- Ho2Rh6B (P21/m, #11): ML-r²SCAN shear elastic modulus 74 GPa
- CaZr on amorphous SiO2: ML-r²SCAN (remark: a learned potential made the glass) unrelaxed work of separation 2.83 J/m2
- C6H8Cl3NO (P21/c, #14): ML-r2SCAN+rVV10 estimated VBM–CBM gap 3.45 eV
- Li2Ti4O9 (C2/m, #12): ML-r²SCAN electronic dielectric constant 4.45
- La2PtAs2 (C2/m), (20-1) surface: ML-r²SCAN electron work function 3.04 eV
- Nb5Mg (I41/a, #88): ML-r²SCAN E_form 0.09 eV atom⁻¹
- Ca4GdTe5 (I4/mmm, #139): ML-r2SCAN+rVV10 ħω_p 1.89 eV
- CaSc2Te4 (Pnma, #62): ML-r2SCAN and r2SCAN+rVV10 static k value 19.8
- amorphous Ga0.8B0.2O1.5 on 4H-SiC: ML-r2SCAN with hybrid band edges (remark: a learned potential made the glass; this method failed a lab check) electron barrier height -0.54 eV
- non-crystalline ZnO-doped Ta2O5 (18.2 mol% ZnO): ML-r²SCAN (remark: a learned potential made the glass) low-frequency dielectric constant 19.1
- SiSbKr3F7 (Pbcn): ML-r2SCAN+rVV10 m_h* 1.81 m₀
- (100)-oriented RbThF5 surface (Pbcm, #57), from the bulk band edges: ML-HSE06 IP 9.61 eV
- HfPt3/SiGe(110) metal-semiconductor junction: ML-r²SCAN interfacial energy σ 0.72 J/m2
- BaTiS3 (Pnma), (101) surface: ML-r²SCAN IP 5.26 eV
- non-crystalline SiO2/Al2O3-doped HfO2 (15.5 mol% SiO2 and 3.6 mol% Al2O3): ML-r2SCAN with HSE06's shift (remark: a learned potential made the glass; this method failed a lab check) estimated optical band gap E_g from the Tauc plot 5.65 eV
- RaBa3Th4O12 (Amm2, #38): ML-r²SCAN E_form -3.59 eV atom⁻¹